Surrogate-model predictions

crystal, method, remark, work of separation [J m-2]
hexagonal NiSb(101̄0)/orthorhombic Cu₃Ge(100), ML-predicted r2SCAN+rVV10, -, 1.45
orthorhombic KCuO₂(010)/rosiaite-type PbSb₂O₆(101̄2), ML-predicted r2SCAN+rVV10, -, 0.76
α-Al(111)/hexagonal CaAgAs(0001), ML-predicted r2SCAN+rVV10, this method failed a lab check: work of separation, 0.71
L12 NbRh₃(110)/cubic SnF₃(110), ML-predicted r2SCAN+rVV10, this method failed a lab check: work of separation, 2.13
oP₁₀-CrB₄(100)/cubic AlAs(100), ML-predicted r2SCAN+rVV10, this method failed a lab check: work of separation, 3.48
rhombohedral Pd₂₀Te₇(112̄0)/tetragonal Nb₅Ge₃(211), ML-predicted r2SCAN+rVV10, -, 3.43
hexagonal Cr₂AlC(101̄0)/cubic FeCo(110), ML-predicted r2SCAN+rVV10, -, 3.08
zircon-type TbPO₄(100)/tetragonal YPO₄(100), ML-predicted r2SCAN+rVV10, -, 1.86
CuAl2-type Ta₂Si(101)–Au(111) interface, ML-predicted r2SCAN+rVV10, "this method has passed no lab check, and failed one on pairs that react", 2.99
fcc Cu(111)/cubic RbI(100), ML-predicted r2SCAN+rVV10, this method failed a lab check: work of separation, 0.4
orthorhombic CaZrO₃(001)/cubic NaCl(100), ML-predicted r2SCAN+rVV10, -, 0.48
anti-rutile-type Ti₂N(110)–Fe(110) interface, ML-predicted r2SCAN+rVV10, "this method has passed no lab check, and failed one on pairs that react", 3.93
body-centered tetragonal In(001)/tetragonal TaAs(001), ML-predicted r2SCAN+rVV10, -, 2.99
hexagonal SrIn₂P₂(101̄0)/tetragonal Tb₂O₂Te(103), ML-predicted r2SCAN+rVV10, -, 0.6
P42/mnm CoGa3(100) on P63/mmc AuSn(10-11), ML-predicted r2SCAN+rVV10, -, 1.77
F-43m CuCl(110) on P6/mmm Li3N(10-10), ML-predicted r2SCAN+rVV10, -, 0.46
hexagonal Tb(101̄1)/hexagonal Tm(0001), ML-predicted r2SCAN+rVV10, -, 2.22
Rh(111) on GeO2(101) (rutile structure), ML-predicted r2SCAN+rVV10, this method failed a lab check: a work of adhesion's change between two substrates, 1.68
Pa-3 PdSb2(110) on I4/mmm WSi2(001), ML-predicted r2SCAN+rVV10, -, 2.2
bcc V(100)/tetragonal BaNb₄O₆(001), ML-predicted r2SCAN+rVV10, -, 3.73
hexagonal Pm(0001)/hcp Er(0001), ML-predicted r2SCAN+rVV10, -, 2.25
P63/mmc NbSe2(0001) on Fm-3m ErAs(100), ML-predicted r2SCAN+rVV10, -, 0.81
MAX-phase Zr₂InN(0001)/tetragonal Sn(100), ML-predicted r2SCAN+rVV10, -, 3.43
bcc Li(111)/hexagonal LiPd(101̄1), ML-predicted r2SCAN+rVV10, -, 1.55
hexagonal AuSn(101̄1)/hexagonal PdTe(101̄1), ML-predicted r2SCAN+rVV10, -, 1.69
Pnnm Ti2Se(110) on P21/c Pt5Se4(001), ML-predicted r2SCAN+rVV10, -, 3.06
cubic TaIr₃(100)/orthorhombic Ru₄Si₃(001), ML-predicted r2SCAN+rVV10, -, 5.05
orthorhombic LaYO₃(001)/rock-salt MgO(100), ML-predicted r2SCAN+rVV10, -, 0.88
SnSe(010) [Cmcm]/rock-salt MgO(100), ML-predicted r2SCAN+rVV10, -, 0.51
P42/mnm CoGa3(111) on Pnma BaSi2O5(100), ML-predicted r2SCAN+rVV10, this method failed a lab check: work of separation, 0.66
rock salt-type NaF(110)–NiAl(110) interface, ML-predicted r2SCAN+rVV10, this method failed a lab check: a work of adhesion's change between two substrates, 0.7
L12 Ni₃Si(111)/cubic GaSb(110), ML-predicted r2SCAN+rVV10, this method failed a lab check: work of separation, 1.91